# Output of a DFT surrogate (not simulated directly)

Cs2Ag2BaI6 (I4/mmm) by ML-DFT-HSE06 -> estimated direct band gap 3.34 eV